These calculated values have been blurred a little, so none is exact

{"formula": "monoclinic HfO2", "case": "In on the Hf site next to Sn in place of one Hf atom", "xc": "approximate HSE06", "E_C − ε(-1/-3) [eV]": 1.07}
{"formula": "α-Al2O3", "case": "complex of N substituting for O and Zr at an Al site", "xc": "approximate HSE06", "binding energy (positive if they attract) (N_O(+1) + Zr_Al(+1) → N_O–Zr_Al(+2)) [eV]": -0.37}